According to ML-HSE06, Zr_La in La2Ti3O9 (#197) (remark: further charges may be stable) has a charge-state transition level (+/0) under the CBM of 0.37 eV.

At the ML-HSE06 level, N_i in CaSiN2 (#14) (remark: further charges may be stable) shows a charge-state transition level (+/0) under the CBM of 3.75 eV.